Estimates, from a fitted model

For each compound: ML-estimated band-gap energy [electronvolts]; ML-estimated enthalpy of formation ΔH_f [eV atom⁻¹]
FeMnP2O7: 3.6, -2.33
CuGa0.9In0.1Te2: 1.3, -0.36
Nb2CsPS10: 1.9, -0.83
MgMn0.2C0.8O3: 3.1, -2.28
K1.25Li0.75PtI6: 1.3, -0.79
Tl1.7Sm0.3O3: 2.1, -1.27
Ca4MnO5: 4.0, -3.03
Al0.68Ga0.32N: 4.9, -1.36